Surrogate-model predictions

## 4H-silicon carbide (space group P6_3mc), complex of N substituting for Si and Al substituting for C
estimated HSE06 results
association energy for Al_C^- + N_Si^+ -> (Al_C-N_Si)^0 (isolated defects minus complex): 2.82 eV

## wurtzite gallium nitride, complex of a Na interstitial defect and Mn substituting for Ga
surrogate HSE06 results
association energy for Mn_Ga^+ + Na_i^+ -> (Mn_Ga-Na_i)^2+ (isolated defects minus complex): -0.22 eV

## polar orthorhombic hafnia (space group Pca2_1), complex of Ti substituting for Hf and Ca substituting for Hf
ML-predicted HSE06 results
association energy for Fermi energy at mid-gap (isolated defects minus complex): 0.28 eV

## β-gallium(III) oxide, complex of an O interstitial and Be substituting for Ga
ML-estimated HSE06 results
association energy for Be_Ga^0 + O_i^+ -> (Be_Ga-O_i)^+ (isolated defects minus complex): 1.15 eV

## diamond cubic silicon (space group Fd-3m), complex of a vanadium interstitial defect and substitutional S
estimated HSE06 results
association energy for Fermi energy at mid-gap (isolated defects minus complex): 1.26 eV

## θ-Al2O3 (space group C2/m), Na on Al's site next to Sr on Al's site
estimated HSE06 results
association energy for Na_Al^0 + Sr_Al^- -> (Na_Al-Sr_Al)^- (isolated defects minus complex): 1.14 eV

## baddeleyite (zirconium dioxide), complex of a F interstitial defect and a Zr vacancy defect
ML-HSE06 results
association energy for Vac_Zr^2- + F_i^- -> (Vac_Zr-F_i)^3- (isolated defects minus complex): 1.5 eV

## alpha-quartz silica, complex of Te substituting for O and Ag substituting for Si
ML-estimated HSE06 results
association energy for Fermi energy at the valence band edge (isolated defects minus complex): 6.74 eV

## wurtzite AlN (space group P63mc), Si on Al's site next to Te on N's site
ML-HSE06 results
association energy for Si_Al^+ + Te_N^- -> (Si_Al-Te_N)^0 (isolated defects minus complex): 1.96 eV